Surrogate-model predictions for known or invented materials (not calculations)

TlSc3B [Pm-3m] by ML-HSE06 hybrid DFT => estimated E_gap 0.00 eV
WN2 [P63/mmc] by ML-HSE06 hybrid DFT => estimated E_gap 1.60 eV
Tl4Sb4TeS7 [R3m] by ML-HSE06 hybrid DFT => estimated E_gap 0.70 eV
RbSbO4H2 [P2_1/c] by ML-HSE06 hybrid DFT => estimated E_gap 4.60 eV